This document contains no calculations or measurements, only machine-learned estimates of what each named method would give. Some random noise has been added.

Here the energy of segregation (dopant at the optimal interface site minus dopant in the semiconductor) for platinum at an interstitial site at the interface of Ge(100) with an overlayer of Li (bcc) (remark: an idealized interface) is given by ML-r2SCAN meta-GGA as -1.9 eV.
ML-r2SCAN meta-GGA puts the solute segregation energy (energy with the dopant at its preferred interface site less that with it in the semiconductor) for the CoSi$_2$/Ge(111) interface with substitutional magnesium on the Ge site (remark: an idealized interface) at -0.5 eV.
Entry for interstitial copper where Na (bcc) meets SiGe(110) (remark: an idealized interface): ML-r2SCAN meta-GGA segregation energy (energy change on moving the dopant from inside the semiconductor to its most stable interface site) = about -1.3 eV.
Based on ML-r2SCAN meta-GGA, the segregation energy (negative when the best interface site is more stable than a site inside the semiconductor) for a single zinc atom replacing Ge at the boundary between Ge(110) and a film of VGe$_2$ (remark: an idealized interface) is estimated at -0.4 eV.
The ML-r2SCAN meta-GGA interface segregation energy (lowest-energy interface site minus semiconductor bulk site) for aluminum occupying one Si site at the interface of Si(100) with an overlayer of Ca$_5$Ge$_3$ (remark: an idealized interface) is -0.92 eV.
According to ML-r2SCAN meta-GGA, the segregation energy (final minus initial energy as the dopant leaves the semiconductor interior for the best interface site) for zirconium at an interstitial site at the buried interface of Ta$_2$AlC (MAX phase)-covered Si(111) (remark: an idealized interface) equals -2.1 eV.
Evaluating the interfacial dopant segregation energy for an interface between V$_3$Ge and Si(111) containing the Co_i defect (remark: an idealized interface) with ML-r2SCAN meta-GGA gives -2.7 eV.
With ML-r2SCAN meta-GGA, the segregation energy per dopant atom for an interface between LaNi$_3$ and Si(111) containing an interstitial zinc atom (remark: an idealized interface) is about -2.3 eV.
If you need the interface segregation energy for arsenic at a site normally held by Si at the interface that Si(110) forms with TaV$_2$ (remark: an idealized interface), ML-r2SCAN meta-GGA gives -0.82 eV.
For one scandium atom in an interstitial position at an interface site in the YGe/Si(110) stack (remark: an idealized interface), ML-r2SCAN meta-GGA gives the interfacial segregation energy (energy at the preferred interface site, taking the semiconductor interior as zero) as -2.0 eV.
Applied to an interstitial nitrogen atom sitting between the IrO$_2$ film and the Si(110) surface (remark: an idealized interface), ML-r2SCAN meta-GGA gives the segregation energy (minimum dopant energy over interface sites minus its energy within the semiconductor) as -1.79 eV.
The table lists the ML-r2SCAN meta-GGA segregation energy (best interface site versus semiconductor bulk, negative values favour pile-up) for a single zinc interstitial placed at the CaSi-on-Si(110) interface (remark: an idealized interface) as -1.32 eV.
Note on carbon at a site normally held by Si at an interface site in the YAu/Si(110) stack (remark: an idealized interface): dopant segregation energy with ML-r2SCAN meta-GGA is about -1.17 eV.
With the ML-r2SCAN meta-GGA functional, the bulk-to-interface segregation energy for substitutional nitrogen on the Si site placed at the a-Al$_2$Ti$_2$O$_7$-on-Si(100) interface (remark: an idealized interface; a learned potential made the glass) works out to -1.6 eV.
For an extra vanadium atom between lattice sites at the junction of Pd and SiGe(100) (remark: an idealized interface), the segregation energy (energy change on moving the dopant from inside the semiconductor to its most stable interface site) expected from ML-r2SCAN meta-GGA is -1.6 eV.
The ML-r2SCAN meta-GGA prediction for the segregation energy (best interface site versus semiconductor bulk, negative values favour pile-up) of a single boron atom replacing Si at the plane of contact between Ta and Si(110) (remark: an idealized interface) is about -0.4 eV.
The interfacial dopant segregation energy for the cobalt interstitial placed at the Ti-on-SiGe(110) interface (remark: an idealized interface), according to ML-r2SCAN meta-GGA, is -2.7 eV.
